Machine-learning estimates, not calculations

When a vacancy–Cu defect pair (V_O–Cu_i) in m-HfO2 is calculated with ML-predicted HSE06 hybrid DFT, the binding energy for (V_O–Cu_i)′′ formed from V_O′ + Cu_i′ (positive = bound) is 1.42 eV.